Task: estimate the ML-r2SCAN result for the Os3Be/ZrO2 interface (remark: a learned potential made the glass).
Answer: work of separation W_sep without relaxation 2.87 J/m²

Q: What does ML-r2SCAN give for largely disordered NiZr on amorphous ZrO2 with 4.5 O/nm² between them (remark: a learned potential made the glass)?
A: The work of separation W_sep without relaxation is 4.09 J/m².